HfAl2O5 in Cmcm, No. 63, vacant Hf site (Va_Hf), in the growth that favours it most by ML-r2SCAN with HSE06 band edges (remark: further charges may be stable) -> formation energy with Fermi level at valence band top (charge +2) 5.08 eV
MoNiBa2O6 in Fm-3m, No. 225, Ni antisite on the Ba site (Ni_Ba), in the growth that favours it most by ML-r2SCAN with HSE06 band edges (remark: further charges may be stable) -> formation energy with Fermi level at valence band top (charge +2) 0.75 eV